Approximate values: calculated results with some random noise added.

The approximate HSE06 + spin-orbit coupling functional places the electron barrier from the first layer into the second for the In0.125Al0.875As0.3125P0.6875/In0.5Al0.1875Ga0.3125P heterojunction on a (001) GaAs substrate at about 0.33 eV.
For the GaAs1−xPx (x = 0.0625)/In0.25Ga0.75As0.4375P0.5625 heterojunction on a (001) GaAs substrate, the approximate HSE06 + spin-orbit coupling electron barrier from the first layer into the second is about 0.2 eV.
The predicted electron barrier from the first layer into the second for the InxAl1−xN (x = 0.0625)/AlxGa1−xN (x = 0.4375) heterojunction on a (0001) GaN substrate, using approximate HSE06 + spin-orbit coupling, is about -0.56 eV.
Entry for In0.3125Al0.6875P0.9375Sb0.0625/Al0.3125Ga0.6875As on GaAs(001): approximate HSE06 + spin-orbit coupling electron barrier from the first layer into the second = 0.36 eV.
Checked the approximate dielectric-dependent hybrid + spin-orbit coupling electron barrier from the first layer into the second for the β-(AlxGa1−x)2O3 (x = 0.75)/β-(AlxGa1−x)2O3 (x = 0.25) heterojunction on a (−201) β-Al0.5Ga1.5O3 substrate and got about -0.64 eV.
[approximate HSE06 + spin-orbit coupling] The electron barrier from the first layer into the second for the InAs/In0.5625Al0.4375P0.375Sb0.625 heterojunction on a (001) GaSb substrate is 1.08 eV.
According to approximate HSE06 + spin-orbit coupling, the electron barrier from the first layer into the second for the InxAl1−xAs (x = 0.5)/Al0.9375Ga0.0625As0.625Sb0.375 heterojunction on a (110) InP substrate equals 0.1 eV.
With approximate HSE06 + spin-orbit coupling, the electron barrier from the first layer into the second for the GaAs/GaAs1−xPx (x = 0.375) heterojunction on a (001) GaAs substrate is about 0.26 eV.
If you need the electron barrier from the first layer into the second for the In0.9375Ga0.0625As0.75Sb0.25/In0.25Al0.75As0.1875Sb0.8125 heterojunction on a (001) GaSb substrate, approximate HSE06 + spin-orbit coupling gives about 1.6 eV.
Within approximate HSE06 + spin-orbit coupling, the electron barrier from the first layer into the second for the InxGa1−xP (x = 0.9375)/InxGa1−xAs (x = 0.375) heterojunction on a (001) InP substrate comes to about -0.6 eV.
For reference, the approximate dielectric-dependent hybrid + spin-orbit coupling electron barrier from the first layer into the second for the CaZrO3/KNbO3 heterojunction on a (001) CaZrO3 substrate (remark: this method failed a lab check: barrier for electrons) is -2.61 eV.
Our approximate HSE06 + spin-orbit coupling estimate of the electron barrier from the first layer into the second for GaAs/In0.875Al0.125P on GaAs(001) is -0.16 eV.
Our approximate HSE06 + spin-orbit coupling estimate of the electron barrier from the first layer into the second for the AlxGa1−xP (x = 0.4375)/AlxGa1−xP (x = 0.75) heterojunction on a (110) GaP substrate is about -0.28 eV.
The value we adopt for the approximate HSE06 + spin-orbit coupling electron barrier from the first layer into the second of the In0.6875Al0.3125As0.875P0.125/InP heterojunction on a (001) InP substrate is -0.1 eV.
[approximate HSE06 + spin-orbit coupling] The electron barrier from the first layer into the second for AlAs0.75Sb0.25/Al0.3125Ga0.6875As0.9375Sb0.0625 on AlAs(001) is 0.04 eV.
The approximate HSE06 + spin-orbit coupling value of the electron barrier from the first layer into the second for the InAs1−xPx (x = 0.5625)/GaSb heterojunction on a (001) GaSb substrate is 0.5 eV.
Within the approximate HSE06 + spin-orbit coupling approximation, the electron barrier from the first layer into the second for the CdxMg1−xSe (x = 0.75)/CdS1−xSex (x = 0.6875) heterojunction on a (001) ZnTe substrate takes the value -0.34 eV.
Checked the approximate HSE06 + spin-orbit coupling electron barrier from the first layer into the second for the In0.75Ga0.25As0.8125P0.1875/InxAl1−xP (x = 0.875) heterojunction on a (001) InP substrate and got about 0.5 eV.
